Predictions of a model fitted to DFT for real and hypothetical materials

ML-r2SCAN+rVV10 run on tetragonal Ag2(ClH3)4SO4 (#114) (remark: without LO-TO splitting) finished: highest phonon wavenumber at q = 0 (without LO–TO splitting) = 3637 cm-1
ML-r2SCAN run on orthorhombic Y2HfSe5 (#62) finished: shear modulus G = 40.4 GPa
ML-r2SCAN run on tetragonal Ag2IrIn (#99) finished: shear modulus G = 41.9 GPa
ML-r2SCAN run on orthorhombic SrSi (#63), neutral point defect Va_Si, Si-rich finished: defect formation energy = 1.84 eV
ML-r2SCAN on a learned potential's paths run on Y2Mn12P7 (P-6), P migration by the vacancy mechanism, path: the easiest finished: migration barrier E_m = 1.09 eV
ML-r2SCAN+rVV10 run on amorphous aluminum hafnium oxynitride (Al0.52Hf0.48O1.399N0.228) (remark: a learned potential made the glass) finished: mass density = 6.80 g cm⁻³
ML-r2SCAN run on hexagonal Y4TeSe3 (#194) finished: estimated bandgap = 0.00 eV
ML-r2SCAN+rVV10 run on amorphous La53Si28Ti19 oxide (remark: a learned potential made the glass) finished: mass density = 5.01 g cm⁻³